# Machine-learning estimates for materials that may not exist (not first-principles results)

With ML-r²SCAN+rVV10 with HSE06 band edges, we obtain for PbI2 monolayer in contact with Pd(111) (remark: this method failed a lab check) an electron barrier height of 0.66 eV.
Calculations on BiOBr monolayer in contact with Cd(0001) with ML-r²SCAN+rVV10 with HSE06 band edges (remark: this method failed a lab check) yield an electron barrier height of -0.45 eV.
With ML-r²SCAN+rVV10 with HSE06 band edges, we obtain for monolayer HfS2 on Bi(01-12) (remark: this method failed a lab check) an electron barrier height of 0.26 eV.
Calculations on h-BN monolayer in contact with TiN(110) with ML-r²SCAN+rVV10 with HSE06 band edges (remark: this method failed a lab check) yield an electron barrier height of 1.42 eV.
With ML-r²SCAN+rVV10 with HSE06 band edges, we obtain for MoSe2 monolayer in contact with PtTe2 (remark: this method failed a lab check) an electron barrier height of 0.62 eV.
Calculations on monolayer BiOI on Ca2N with ML-r²SCAN+rVV10 with HSE06 band edges (remark: this method failed a lab check) yield an electron barrier height of -0.73 eV.
Calculations on monolayer SnSe on AuAl2(111) with ML-r²SCAN+rVV10 with HSE06 band edges (remark: this method failed a lab check) yield an electron barrier height of 0.67 eV.
With ML-r²SCAN+rVV10 with HSE06 band edges, we obtain for Bi2Se3 monolayer in contact with Td-WTe2 (remark: this method failed a lab check) an electron barrier height of -0.51 eV.
With ML-r²SCAN+rVV10 with HSE06 band edges, we obtain for ZrS2 monolayer in contact with ZrC(100) (remark: this method failed a lab check) an electron barrier height of 0.27 eV.
With ML-r²SCAN+rVV10 with HSE06 band edges, we obtain for monolayer ZrSe3 on TiSe2 (remark: this method failed a lab check) an electron barrier height of 0.81 eV.
Calculations on GaSe monolayer in contact with Cu3Au(111) with ML-r²SCAN+rVV10 with HSE06 band edges (remark: this method failed a lab check) yield an electron barrier height of 0.77 eV.
With ML-r²SCAN+rVV10 with HSE06 band edges, we obtain for monolayer MoSi2N4 on HfSiS (remark: this method failed a lab check) an electron barrier height of 1.18 eV.
Calculations on BiOBr monolayer in contact with Pt(110) with ML-r²SCAN+rVV10 with HSE06 band edges (remark: this method failed a lab check) yield an electron barrier height of -0.24 eV.
Calculations on PbI2 monolayer in contact with Ru(10-10) with ML-r²SCAN+rVV10 with HSE06 band edges (remark: this method failed a lab check) yield an electron barrier height of 0.20 eV.
Calculations on MoS2 monolayer in contact with NbC(100) with ML-r²SCAN+rVV10 with HSE06 band edges (remark: this method failed a lab check) yield an electron barrier height of 0.19 eV.
Calculations on monolayer MoSSe (S side down) on Ru(10-11) with ML-r²SCAN+rVV10 with HSE06 band edges (remark: this method failed a lab check) yield an electron barrier height of 0.74 eV.
Calculations on TiS3 monolayer in contact with Co(10-10) with ML-r²SCAN+rVV10 with HSE06 band edges (remark: this method failed a lab check) yield an electron barrier height of 0.14 eV.
Calculations on GaS monolayer in contact with ZrSiSe with ML-r²SCAN+rVV10 with HSE06 band edges (remark: this method failed a lab check) yield an electron barrier height of 1.35 eV.
With ML-r²SCAN+rVV10 with HSE06 band edges, we obtain for GaSe monolayer in contact with TaS2 (remark: this method failed a lab check) an electron barrier height of 2.45 eV.
Calculations on arsenene monolayer in contact with Ni(100) with ML-r²SCAN+rVV10 with HSE06 band edges (remark: this method failed a lab check) yield an electron barrier height of 0.92 eV.
With ML-r²SCAN+rVV10 with HSE06 band edges, we obtain for monolayer BiOBr on Au(100) (remark: this method failed a lab check) an electron barrier height of -0.20 eV.
Calculations on ZrNCl monolayer in contact with 1T-TaS2 with ML-r²SCAN+rVV10 with HSE06 band edges (remark: this method failed a lab check) yield an electron barrier height of 0.66 eV.
Calculations on arsenene monolayer in contact with Tl(10-10) with ML-r²SCAN+rVV10 with HSE06 band edges (remark: this method failed a lab check) yield an electron barrier height of 0.52 eV.
With ML-r²SCAN+rVV10 with HSE06 band edges, we obtain for GaS monolayer in contact with Ir(111) (remark: this method failed a lab check) an electron barrier height of 0.92 eV.